Rough figures, taken from calculations and perturbed at random

* monoclinic hafnia, Mg substituting for Hf complexed with Ta substituting for Hf: approximate HSE pairing energy (positive = bound) for Fermi level in the middle of the gap 0.66 eV